Estimated by a model fitted to DFT

Calculations on an interstitial Cu atom next to a single Ni interstitial in silicon with ML-estimated HSE06 yield a reaction energy gain for Cu_i(0) + Ni_i(0) → Cu_i–Ni_i(0) of 0.18 eV.